Estimated by a model fitted to DFT

o-HfO2 in Pca21, extra, interstitial H atom beside K substituting for Hf by surrogate HSE06 (remark: shallow levels aren't counted) => +2/+1 charge-state transition energy above the VBM 0.84 eV
3C-SiC, Hf substituting for C and an extra Na atom between lattice sites on neighbouring sites by surrogate HSE06 (remark: shallow levels aren't counted) => transition level above valence band (+2/+1) 0.85 eV